Example 2.3. Li2Ga2SiS6 has an ML-estimated bandgap of 4.19 eV.
Example 2.3. La3Rh4 has an ML-estimated Hill shear modulus of 25.3 GPa.
Example 2.3. K3NdO3 has an ML-estimated maximum zone-centre phonon frequency of 440 cm^-1.
Example 2.3. NaVPbO4 has an ML-estimated low-frequency dielectric constant of 10.5.
Example 2.3. Co4C3 has an ML-estimated formation enthalpy of 0.04 eV/at..
Example 2.3. EuAg2GeSe4 has an ML-estimated bandgap of 1.92 eV.
Example 2.3. MnHS2 has an ML-estimated incompressibility of 33.3 GPa.
Example 2.3. Ga3CuTe3 has an ML-estimated refractive index n of 3.4.
Example 2.3. K3Gd2I9 has an ML-estimated elastic constant C11 of 25.4 GPa.
Example 2.3. Ge0.96Al0.04O1.972H0.016 (P42/mnm) has an ML-estimated Hill shear modulus of 143 GPa.
Example 2.3. Mn2SO6 has an ML-estimated formation enthalpy of -1.76 eV/at..
Example 2.3. Zn0.04Al0.96Te0.12As0.88 has an ML-estimated bandgap of 1.63 eV.
Example 2.3. Sc0.78Ga0.22N has an ML-estimated high-frequency dielectric constant of 7.6.
Example 2.3. Cs10CdSi3As6P2 has an ML-estimated thermal conductivity of 0.89 W m⁻¹ K⁻¹.
Example 2.3. Ga6H4BI has an ML-estimated atomic volume of 19.4 Å³/atom.
Example 2.3. Rb1.75K0.25LiPO4 has an ML-estimated refractive index n of 1.5.